* monoclinic CaAgBiSe3 (P2_1/m): ML-r2SCAN+rVV10 elastic constant C33 72 GPa
* Rh3Cu (P-6m2): ML-r2SCAN meta-GGA elastic constant C33 436 GPa
* Sr5Pt2Cd (I4/mcm): ML-r2SCAN meta-GGA elastic constant C33 45 GPa
* monoclinic Sr2Ca3Si4 (P2_1/c): ML-r2SCAN meta-GGA elastic constant C33 83 GPa
* Zr4TiN5 (I4/m): ML-r2SCAN meta-GGA elastic constant C33 544 GPa
* orthorhombic Zn5RuP3 (C222_1): ML-r2SCAN meta-GGA elastic constant C33 177 GPa
* hexagonal Nb2Al8In6NiIr2Ru (P-6): ML-r2SCAN meta-GGA elastic constant C33 199 GPa
* GaFeOTe2 (P1): ML-r2SCAN meta-GGA elastic constant C33 42 GPa
* hexagonal Tb5Ru19P12 (P-62m): ML-r2SCAN meta-GGA elastic constant C33 327 GPa
* tetragonal CdFe15Hg2S3 (I4/mmm): ML-r2SCAN meta-GGA elastic constant C33 137 GPa
* monoclinic lithium pertechnetate (Cm): ML-r2SCAN meta-GGA elastic constant C33 42 GPa
* triclinic C16H28Cl6PuN4 (P-1): ML-r2SCAN+rVV10 elastic constant C33 27 GPa